(10-1) monoclinic VAsP2O10 surface (space group P21, #4) by ML-r²SCAN => ionization potential 8.66 eV
(100) tetragonal KLiSrGeO4 surface (space group I-4, #82) by ML-r²SCAN => ionization potential 5.69 eV
(10-10) trigonal Ca3MnNb2O9 surface (space group P-3m1, #164) by ML-r²SCAN => ionization potential 4.07 eV
(001) triclinic CaTiO3 surface (space group P-1, #2) by ML-r²SCAN => ionization potential 6.24 eV
(10-11) trigonal Cu2ScAlO4 surface (space group P312, #149) by ML-r²SCAN => ionization potential 4.48 eV
(001) monoclinic La2HgO4 surface (space group C2/m, #12) by ML-r²SCAN => ionization potential 5.83 eV
triclinic Ba3(TaSe4)(TaO4) (space group P1, #1), (1-10) surface by ML-r2SCAN+rVV10 => ionization potential 4.93 eV
(001) tetragonal NiBi2O4 surface (space group P4/ncc, #130) by ML-r²SCAN => ionization potential 4.35 eV
(010) monoclinic CuHgSbSe3 surface (space group Cc, #9) by ML-r2SCAN+rVV10 => ionization potential 5.22 eV
Ag2Mg(CO3)2 (space group I4132), (310) surface by ML-r²SCAN => ionization potential 5.50 eV
(3-2-12) rhombohedral KBa7Bi3Te3 surface (space group R3, #146) by ML-r2SCAN+rVV10 => ionization potential 3.44 eV
(101) orthorhombic SrZn2AlN3 surface (space group Pnnm, #58) by ML-r²SCAN => ionization potential 3.28 eV
(12-1) monoclinic Ba2LaGdFe2O8 surface (space group P21/m, #11) by ML-r²SCAN => ionization potential 4.49 eV
(100) orthorhombic HgLaPo2 surface (space group Pnma, #62) by ML-r2SCAN+rVV10 => ionization potential 4.86 eV
(110) orthorhombic AgBaAlS3 surface (space group C2221, #20) by ML-r2SCAN+rVV10 => ionization potential 4.98 eV
Cu2CoO2(BO3) (space group P21/c), (001) surface by ML-r2SCAN+U => ionization potential 6.12 eV